Learned estimates of DFT results for possibly hypothetical materials

## GaAl3Sb4 (P-43m), Ni on Al's site
ML-DFT-HSE06 results
remark: further charges may be stable
acceptor ionization energy (0/-): 0.10 eV

## magnesium telluride (P6_3mc), point defect Sb_{Te}
ML-DFT-HSE06 results
remark: further charges may be stable
acceptor ionization energy (0/-): 1.12 eV

## CaSc2Se4 (P2/m), N on Se's site
ML-DD-RSH-CAM results
remark: further charges may be stable
acceptor ionization energy (0/-): 0.15 eV

## Ag2ZnGeSe4 (I-4), Li on Zn's site
ML-r²SCAN with HSE06 band edges results
remark: further charges may be stable
acceptor ionization energy (0/-): 0.04 eV

## lutetium oxyfluoride (R-3m), point defect O_{F}
ML-DD-RSH-CAM results
remark: further charges may be stable
acceptor ionization energy (0/-): 2.50 eV

## LiNbCoAl (F-43m), point defect C_{Al}
ML-r²SCAN with HSE06 band edges results
remark: further charges may be stable
acceptor ionization energy (0/-): 0.61 eV

## CaGeN2 (Pna2_1), point defect Ge_{N}
ML-DD-RSH-CAM results
remark: further charges may be stable
acceptor ionization energy (0/-): 2.67 eV

## Ca3WO6 (R-3), S on O's site
ML-r²SCAN with HSE06 band edges results
remark: further charges may be stable
acceptor ionization energy (0/-): 4.43 eV

## Zn3P2S8 (C2), Cr on Zn's site
ML-DFT-HSE06 results
remark: further charges may be stable
acceptor ionization energy (0/-): 2.40 eV

## SSb2 (I4122), Ru on Sb's site
ML-r²SCAN with HSE06 band edges results
remark: further charges may be stable
acceptor ionization energy (0/-): 0.37 eV

## MgBe4Se2S3 (Imm2), point defect N_{S}
ML-r²SCAN+rVV10 with HSE06 band edges results
remark: further charges may be stable
acceptor ionization energy (0/-): 0.45 eV

## Nd2CuInS5 (Pnma), Nd vacancy
ML-r²SCAN+rVV10 with HSE06 band edges results
remark: further charges may be stable; 4f levels left out
acceptor ionization energy (0/-): 0.34 eV